Properties predicted by machine learning for materials that may not exist.

With ML-r2SCAN, we obtain for La4Pd6Sr7 (space group Immm) a bulk modulus B of 30 GPa.